Estimates for ideal, clean interfaces

| Formula | Theory | Remark | Interfacial work of separation [J m-2] |
|---|---|---|---|
| cubic InAs(111)A covered by hexagonal BN(0001) | ML-r2SCAN+rVV10 | - | 0.3 |
| Pmn21 TaIrTe4(001) on Fm-3m Cs2PbCl6(111) | ML-r2SCAN+rVV10 | this method failed a lab check: work of separation | 0.3 |
| orthorhombic GdAlO3(110) covered by hexagonal Zn(0001) | ML-r2SCAN+rVV10 | this method failed a lab check: work of separation | 0.8 |
| P6/mmm HfB2(0001) on P63/mmc Ru(10-10) | ML-r2SCAN+rVV10 | - | 6.1 |
| cubic ScS(100) covered by orthorhombic PdSi(101) | ML-r2SCAN+rVV10 | - | 1.5 |
| cubic LaSe(100) covered by tetragonal Ta2B(211) | ML-r2SCAN+rVV10 | - | 2.2 |
| orthorhombic perovskite YScO3(100) covered by orthorhombic MoO3(100) | ML-r2SCAN+rVV10 | - | 0.6 |
| Pb(111)/MgCO3(10−14) | ML-r2SCAN+rVV10 | this method failed a lab check: a work of adhesion's change between two substrates | 0.3 |
| Pnnm RuAs2(010) on P4/nmm LaSF(101) | ML-r2SCAN+rVV10 | - | 0.9 |
| tetragonal ZnF2(100) covered by hexagonal Hf5Ge3(10-10) | ML-r2SCAN+rVV10 | this method failed a lab check: work of separation | 2.6 |
| tetragonal ZnSiAs2(101) covered by rhombohedral CsICl2(01-12) | ML-r2SCAN+rVV10 | - | 0.5 |
| trigonal Pr2O2Se(01-11) covered by hexagonal LaSeF(10-10) | ML-r2SCAN+rVV10 | - | 0.8 |
| orthorhombic Pd2B(010) covered by cubic LaTe(100) | ML-r2SCAN+rVV10 | - | 2.2 |
| Fm-3m Cu(111) on R-3m RbDyS2(0001) | ML-r2SCAN+rVV10 | this method failed a lab check: work of separation | 0.3 |
| P63/mmc SrCuAs(10-10) on I4/mmm Sr2ZnN2(001) | ML-r2SCAN+rVV10 | - | 1 |
| tetragonal TaAs(103) covered by cubic SrHg(100) | ML-r2SCAN+rVV10 | - | 1.8 |
| corundum-type Mg4Nb2O9(0001) covered by tetragonal MnO2(101) | ML-r2SCAN+rVV10 | - | 1.2 |
| hexagonal Dy(0001) covered by B2 NdZn(100) | ML-r2SCAN+rVV10 | - | 2.4 |
| tetragonal InGaAs2(112) [zincblende (110)] covered by tetragonal ThOS(001) | ML-r2SCAN+rVV10 | - | 0.4 |
| tetragonal Ta3B2(110) covered by body-centered cubic Mo(110) | ML-r2SCAN+rVV10 | - | 6.9 |
| cubic MgAu(111) covered by cubic Ir(111) | ML-r2SCAN+rVV10 | - | 3.1 |
| face-centered cubic Pt(110) covered by hexagonal close-packed Lu(10-11) | ML-r2SCAN+rVV10 | - | 5.9 |
| tetragonal LaOF(001) covered by cubic Ca3BiN(110) | ML-r2SCAN+rVV10 | - | 0.9 |
| tetragonal WB(001) covered by CsCl-type YAg(100) | ML-r2SCAN+rVV10 | - | 3.8 |
| orthorhombic OsP2(001) covered by tetragonal CuAl2(101) | ML-r2SCAN+rVV10 | this method failed a lab check: work of separation | 2.7 |
| Pm-3m YZn(100) on Fm-3m Co2FeAl(100) | ML-r2SCAN+rVV10 | - | 3.6 |
| FeB-type TiB(001) covered by rutile-type RuO2(110) | ML-r2SCAN+rVV10 | - | 6.4 |
| Cd(0001) on TiAl-ended Ti3AlC(111) (antiperovskite structure) | ML-r2SCAN+rVV10 | this method has passed no lab check, and failed one on pairs that react | 2.2 |
| tetragonal MoO2(101) covered by tetragonal FePt(001) | ML-r2SCAN+rVV10 | - | 2.7 |
| R-3m CaCN2(01-12) on Cmc21 Si2N2O(110) | ML-r2SCAN+rVV10 | - | 1.6 |
| orthorhombic Bi2GeO5(100) covered by monoclinic Bi2Se3O10(100) | ML-r2SCAN+rVV10 | - | 0.7 |
| cubic SnTe(100) covered by orthorhombic CaSO4(010) | ML-r2SCAN+rVV10 | - | 0.2 |